Approximate values from a learned model for real and hypothetical materials (not simulated directly)

crystal & symmetry & theory & electron density-of-states effective mass [mₑ] \\
\hline
monoclinic BaOs(PO4)2 & C2/m & ML-DFT (r2SCAN) & 13.6 \\